Estimated by a model fitted to DFT

estimated HSE06 gives a lithium interstitial beside boron in place of one hafnium atom in monoclinic HfO2 a binding energy associated with B_Hf(0) + Li_i(+1) → B_Hf–Li_i(+1) of 1.29 eV.
surrogate HSE06 predicts that a single Se atom replacing Si immediately neighbouring one Ag atom in place of a host Si atom in diamond cubic Si has a complex binding energy for total charge 0 of 2.13 eV.